{"formula": "Sr8Li4HfTiO15", "sg": "P212121", "xc": "ML-HSE", "predicted minimum vertical gap between the valence and conduction bands [eV]": 4.13}
{"formula": "WK₄Se₅S", "sg": "P3̄m1, no. 164", "xc": "ML-r2SCAN+rVV10", "c-axis electron effective mass [m0]": 1.77}